| crystal | symmetry | functional | elastic constant (C33) [GPa] |
|---|---|---|---|
| RhCuSi | P-42m | ML-r2SCAN | 289 |
| CaNiRhAs2 | I-4m2 | ML-r2SCAN | 127 |
| AuIn5Te8 | P21 | ML-r2SCAN+rVV10 | 50 |
| Mn2CuPdF12 | P21 | ML-r2SCAN | 89 |
| HfGa8CO16 | C2/m | ML-r2SCAN | 327 |
| Ca2SnO4 | Pbam | ML-r2SCAN | 270 |
| BiCo2GaO5 | Aem2 | ML-r2SCAN+U | 188 |
| CeEuCuS3 | Pnma | ML-r2SCAN | 108 |